Surrogate-model predictions

1. TiH2(101) on a WTe2(001) substrate: ML-r2SCAN+rVV10 work of separation 0.5 J/m²
2. rhombohedral InSe(0001) on a CsICl2(01-12) substrate: ML-r2SCAN+rVV10 work of separation 0.1 J/m²
3. F-43m InSb(111)A on R-3m Ba3P2O8(0001): ML-r2SCAN+rVV10 work of separation 0.5 J/m²
4. Ni2Ge(001) on a VTc(110) substrate: ML-r2SCAN+rVV10 work of separation 4.6 J/m²
5. Ca(110) on a TbAs(100) substrate: ML-r2SCAN+rVV10 work of separation 1.6 J/m²
6. Cmcm TaB(010) on Cmc21 MoP2(010): ML-r2SCAN+rVV10 work of separation 3.9 J/m²
7. α-W(110) on a PtAl(111) substrate: ML-r2SCAN+rVV10 work of separation 4.2 J/m²
8. TaN(11-20) [P-6m2] on an AlGaAs2(100) [zincblende (110)] substrate: ML-r2SCAN+rVV10 (remark: this method failed a lab check: work of separation) work of separation 1.9 J/m²
9. Fm-3m PtSn2(110) on P63/mmc Dy(0001): ML-r2SCAN+rVV10 work of separation 2.6 J/m²
10. Fd-3m Si(100) on Cmc21 Bi2SiO5(100): ML-r2SCAN+rVV10 work of separation 3.1 J/m²
11. trigonal La2O3(0001) on a CaCd2As2(0001) substrate: ML-r2SCAN+rVV10 work of separation 0.5 J/m²
12. fcc Co(110) on a LaYO3(001) substrate: ML-r2SCAN+rVV10 (remark: this method failed a lab check: work of separation) work of separation 2.1 J/m²
13. P63/mmc Ti3AlC2(0001) on Pbam Ru5Si3(010): ML-r2SCAN+rVV10 work of separation 5.1 J/m²
14. film of Tl(0001) on Pd2Si(11−21): ML-r2SCAN+rVV10 (remark: this method has passed no lab check, and failed one on pairs that react) work of separation 1.5 J/m²
15. RbNdSe2(0001) on a GdVO4(100) substrate: ML-r2SCAN+rVV10 work of separation 0.4 J/m²
16. Bi2GeO5(100) on a FeAs2(010) substrate: ML-r2SCAN+rVV10 work of separation 1.1 J/m²